These calculated values have been blurred a little, so none is exact

SnO2 (P42/mnm), C hopping via vacancies, rutile, on O's site, paired with a vacancy of O, charge 0, unpaired electrons: 2 by approximate r2SCAN (remark: At the lowest form or the saddle a carrier is only weakly bound, and spreads over much of the supercell) → migration energy (along [0 0 1]) 2.55 eV
zinc-blende GaP, O on P's site next to interstitial H by approximate HSE06 → binding energy (positive if they attract) (Fermi level at the valence band's top) 0.63 eV
4H-SiC, Ga on Si's site next to Mg on Si's site by approximate HSE06 (remark: at or just beyond a band edge in HSE06) → energy of the +1/0 transition above the valence band top 0.56 eV
theta-Al2O3, F on O's site next to Hf on Al's site by approximate HSE06 → binding energy (positive if they attract) (between neutral defects) 1.79 eV
sinoite (Si2N2O), first-neighbour pair formed by the P_Si substitutional defect and one C atom in place of a host N atom by approximate HSE06 → complex binding energy with E_F at the valence band's top 0.52 eV
rutile GeO2, La interstitial carrying total charge +3 by approximate r2SCAN (remark: r2SCAN's barrier changed by -0.31 eV from the smaller supercell to the larger, so it may not be converged in the cell's size; In r2SCAN a form with the displaced host atom further from the guest, or the host further rearranged, lies up to 0.1 eV below the lowest compact form) → migration barrier (in all three dimensions) 2.55 eV
ZnO, Hf atom at an interstitial site, q = +4, wurtzite by approximate r2SCAN → rate-limiting migration barrier (within the (0 0 1) plane) 2.39 eV
beta-Ga2O3 (C2/m), first-neighbour pair formed by In on the Ga sublattice and a vacant O site by approximate HSE06 → energy lowering upon pairing, In_Ga(0) + v_O(0) → In_Ga–v_O(0) 0.46 eV
ZrO2, H_i carrying total charge +1, tetragonal by approximate HSE06 → diffusion barrier (in all three dimensions) 0.14 eV
AlAs, +3 state of In_i, zinc-blende by approximate HSE06 → diffusion barrier (in all three dimensions) 1.49 eV
β-Si3N4, C atom occupying a Si site paired with a Ti atom occupying a Si site by approximate HSE06 → charge-neutral pair binding energy -0.11 eV
HfZrO4 (Pc), 1NN complex of La occupying one Zr site with the H_i defect, an ordered alloy by approximate HSE06 → binding energy (positive if they attract) (between neutral defects) 4.53 eV
rock-salt MgO, B occupying one Mg site and the Al-on-Mg substitution on neighbouring sites by approximate HSE06 (remark: Al_Mg–B_Mg can rearrange into a lower defect) → +2/+1 level relative to the VBM 5.63 eV
SiGe, ordered as zinc blende (the real alloy is random), substitutional C on the Si site next to O at an interstitial site by approximate HSE06 (remark: C_Si–O_i(0) can rearrange into a lower defect; C_Si(0) can rearrange into a lower defect) → binding energy evaluated at mid-gap 0.22 eV
tetragonal SnO, interstitial vanadium diffusion, q=+3 by approximate r²SCAN (remark: The search reached its limit of time before it had tried every likely hop, so a lower path is likelier than usual; r2SCAN's barrier changed by +0.93 eV from the smaller supercell to the larger, so it may not be converged in the cell's size; The lowest form's or the saddle's largest moves, in the smaller cell and then in HSE06, add up to over 0.8 Å, so HSE06's value is less sure) → migration barrier within the (0 0 1) plane 1.87 eV
polar orthorhombic HfO2, C on O's site next to La on Hf's site by approximate HSE06 → energy gain upon C_O(+1) + La_Hf(-1) → C_O–La_Hf(0) 0.81 eV
silicon, complex of C at a Si site and an extra, interstitial Cr atom by approximate HSE06 → binding energy of the pair in charge state +1 -0.03 eV
bulk 2H-MoS2, Mo monovacancy adjacent to F substituting for S by approximate HSE06 → energy of the -1/-2 transition above the valence band top 1.28 eV
wurtzite GaN (P63mc), vacant Ga site paired with a V_N vacancy by approximate HSE06 → association energy for v_Ga(-1) + v_N(+1) → v_Ga–v_N(0) 2.36 eV
C (Fd-3m), nearest-neighbour pair of the Be_C substitutional defect and a single O atom replacing C by approximate HSE06 → -1/-2 charge-state transition energy above the VBM 3.93 eV
h-BN, 1NN complex of Mg occupying one B site with the Al_B substitutional defect by approximate HSE06 (remark: Al_B–Mg_B(-1) is lower with its parts further apart) → association energy for Al_B(0) + Mg_B(-1) → Al_B–Mg_B(-1) 1.05 eV
bixbyite In2O3 (Ia-3), single Ga atom replacing In as a nearest neighbour of a single Sn atom replacing In by approximate HSE06 → energy released by the reaction Ga_In(0) + Sn_In(+1) → Ga_In–Sn_In(+1) -0.37 eV
Y3Al5O12, mobile interstitial Si, q = +4, garnet by approximate r2SCAN → migration barrier (in all three dimensions) 1.94 eV
zinc-blende BAs, As_B-C_As pair by approximate HSE06 (remark: As_B–C_As(+1) can rearrange into a lower defect; As_B–C_As can rearrange into a lower defect) → binding energy (positive if they attract) (As_B(+2) + C_As(-1) → As_B–C_As(+1)) 1.61 eV
TiO2 (P42/mnm), B(i) [+3], rutile by approximate HSE06 → migration barrier (along [0 0 1]) 0.48 eV
diamond-cubic Ge (Fd-3m), C on Ge's site next to interstitial F by approximate HSE06 → +1/-1 level, VBM-referenced 0 eV
C-type Y2O3, nearest-neighbor pair of Ge replacing an Y atom and F in place of one O atom by approximate HSE06 → complex binding energy, F_O(-1) + Ge_Y(-1) → F_O–Ge_Y(-2) 1.86 eV
GaAs (F-43m), mobile interstitial P in charge state +1, zinc-blende by approximate r2SCAN → migration barrier (in all three dimensions) 0.82 eV
wurtzite AlN, Ca_Al-V_N pair by approximate HSE06 → binding energy (positive if they attract) (Ca_Al(0) + v_N(+1) → Ca_Al–v_N(+1)) 2.47 eV